Learned estimates of DFT results.

HfIn (No. 63), neutral In-site vacancy, In-rich
functional: ML-DFT (r2SCAN)
formation energy: 2.02 eV

Ag2CdSiTe4 (No. 121), neutral Ag-site vacancy, Ag-rich
functional: ML-r²SCAN+rVV10
formation energy: 0.14 eV